Estimated by a model fitted to DFT

Calculations on rhombohedral lanthanum aluminate (01-12) covered by iron (110) with surrogate r2SCAN+rVV10 (remark: this method failed a lab check: work of separation) yield a work of separation of 1.48 J/m².
With surrogate r2SCAN+rVV10, we obtain for R-3m Ti8C5(01-12) on P-6m2 WC(10-10) a work of separation of 4.22 J/m².
Calculations on LaMg (100) covered by niobium diantimonide (20-1) with surrogate r2SCAN+rVV10 yield a work of separation of 2.21 J/m².
Calculations on Fm-3m LaSb(100) on I4/mmm TiGa3(001) with surrogate r2SCAN+rVV10 yield a work of separation of 1.54 J/m².
Calculations on copper (111) covered by scandium arsenide (100) with surrogate r2SCAN+rVV10 yield a work of separation of 1.86 J/m².
With surrogate r2SCAN+rVV10, we obtain for cesium lead chloride (100) covered by xenon tetrafluoride (10-2) a work of separation of 0.55 J/m².
With surrogate r2SCAN+rVV10, we obtain for R-3m Ti5Al2C3(0001) on P-3m1 Pr2O2Se(0001) (remark: this method failed a lab check: work of separation) a work of separation of 2.25 J/m².
Calculations on potassium hexachlorostannate (100) covered by zinc tin arsenide (110) with surrogate r2SCAN+rVV10 yield a work of separation of 0.22 J/m².
With surrogate r2SCAN+rVV10, we obtain for strontium sulfide (100) covered by magnesium sulfide (100) a work of separation of 0.42 J/m².
With surrogate r2SCAN+rVV10, we obtain for Pt2B (0001) covered by trichromium silicide (110) a work of separation of 4.53 J/m².
Calculations on holmium arsenide (100) covered by Ir4Si5 (001) with surrogate r2SCAN+rVV10 yield a work of separation of 1.84 J/m².
With surrogate r2SCAN+rVV10, we obtain for lead (111) on niobium carbide (110) (remark: this method has passed no lab check, and failed one on pairs that react) a work of separation of 1.96 J/m².
Calculations on AlGaN2 (010) [wurtzite (10-10)] covered by hexagonal carbon (0001) with surrogate r2SCAN+rVV10 (remark: this method failed a lab check: work of separation) yield a work of separation of 0.41 J/m².
With surrogate r2SCAN+rVV10, we obtain for cesium hexachloroplumbate(IV) (100) covered by HfRu (100) (remark: this method failed a lab check: work of separation) a work of separation of 1.94 J/m².
Calculations on hafnium silicate (110) covered by HfRu (100) with surrogate r2SCAN+rVV10 (remark: this method failed a lab check: work of separation) yield a work of separation of 2.08 J/m².
With surrogate r2SCAN+rVV10, we obtain for strontium titanate (110) covered by molybdenum mononitride (10-11) (remark: this method failed a lab check: work of separation) a work of separation of 1.78 J/m².